Estimates, from a fitted model

compound | ML-estimated total thermal conductivity [W/(m K)]
CaAg4P2 = 14
IF (iodine monofluoride) = 1.2
NiSm6Sb2 = 2.8
ZnSnP1.7As0.3 = 3.5
Bi2Tl3As3S9 = 0.53
Bi6Ni10Ca = 8
Tm2MgGeS6 = 1.5
FeH6Br3O3 = 2.0
LuBiO3 = 1.7
Rb2Lu2W4SiO18 = 2.0
InSb0.69P0.31 = 5.3
MgSi0.96Ru0.04N2Yb0.02O0.03 [Pna21] = 17
PbHgMg = 19
Cu0.88Tl0.1Al0.97In0.03Te2 = 2.7
SiNiSe = 5.4
K0.1Na0.9LaS2O8 = 2.5